Rough figures, taken from calculations and perturbed at random

monoclinic ZnGaInO₄ (space group P2/m), pair made of Ga-site Al and a vacant Zn site (Al_Ga–Va_Zn), ordered alloy structure | approximate HSE06 (remark: the host may rearrange around Al_Ga–v_Zn(+1); a lower state of Al_Ga–v_Zn(+1) may be missing; Al_Ga–v_Zn can rearrange into a lower defect) | (+/2-) CTL above the VBM 1.46 eV
zincblende BN, pair made of B-site C and a vacant N site (C_B–Va_N) | approximate HSE06 (remark: C_B–v_N can rearrange into a lower defect) | (2+/+) CTL above the VBM 2.29 eV
orthorhombic Si₂N₂O (space group Cmc2₁), pair made of Si-site Al and a vacant O site (Al_Si–Va_O) | approximate HSE06 | (+/-) CTL above the VBM 1.75 eV
baddeleyite-type HfO₂, pair made of Hf-site In and Hf-site In (In_Hf–In_Hf) | approximate HSE06 | (0/2-) CTL above the VBM 1.24 eV
α-GaN, pair made of N-site P and a H interstitial defect (P_N–Hᵢ) | approximate HSE06 | (+/-) CTL above the VBM 2.56 eV
4H-SiC (space group P63mc), Al on Si's site next to a vacancy of Si | approximate HSE06 (remark: Al_Si–v_Si(-1) can rearrange into a lower defect; Al_Si–v_Si can rearrange into a lower defect) | (-/2-) CTL above the VBM 2.11 eV
zinc-blende GaAs (space group F-43m), Be on Ga's site next to a vacancy of Ga | approximate HSE06 (remark: Be_Ga–v_Ga(0) can rearrange into a lower defect; the host may rearrange around Be_Ga–v_Ga(0); Be_Ga–v_Ga can rearrange into a lower defect) | (0/-) CTL above the VBM 0.41 eV
HfZrO4 (space group Pc), Ta on Hf's site next to Y on Hf's site, an ordered alloy | approximate HSE06 (remark: some electrons of Ta_Hf–Y_Hf(-4) may be the host's own; some electrons of Ta_Hf–Y_Hf(-5) may be the host's own; Ta_Hf–Y_Hf(-5) may not be converged) | (4-/5-) CTL above the VBM 5.56 eV
wurtzite AlN (space group P6₃mc), pair made of Al-site Ga and Al-site Zr (Ga_Al–Zr_Al) | approximate HSE06 | (+/0) CTL above the VBM 4.12 eV
rutile TiO₂, pair made of Ti-site Nb and a H interstitial defect (Nb_Ti–Hᵢ) | approximate HSE06 (remark: sensitive to the host's soft mode) | (2+/0) CTL above the VBM 2.93 eV
cubic MgO (space group Fm3̄m), magnesium–oxygen divacancy (Va_Mg–Va_O) | approximate HSE06 | (+/0) CTL above the VBM 0.44 eV
2H-MoS₂ (space group P6₃/mmc), pair made of S-site Cl and S-site F (Cl_S–F_S) | approximate HSE06 (remark: Cl_S–F_S(+2) has its parts in two layers) | (2+/+) CTL above the VBM 1 eV
cubic Y2O3 (space group Ia-3), Ge on Y's site next to Si on Y's site | approximate HSE06 | (3+/2+) CTL above the VBM 0.54 eV
theta-Al₂O₃, pair made of a vacant O site and a H interstitial defect (Va_O–Hᵢ) | approximate HSE06 (remark: the atom fills the vacancy) | (3+/+) CTL above the VBM 1.87 eV
diamond cubic Si (space group Fd-3m), P on Si's site next to interstitial Si | approximate HSE06 (remark: P_Si–Si_i(+1) has rearranged away from the named sites; P_Si–Si_i(0) has rearranged away from the named sites) | (+/0) CTL above the VBM 0.19 eV
hexagonal GeO₂, pair made of O-site N and Ge-site Y (N_O–Y_Ge) | approximate HSE06 (remark: N_O–Y_Ge can rearrange into a lower defect; the host may rearrange around N_O–Y_Ge(+1)) | (+/0) CTL above the VBM 2.72 eV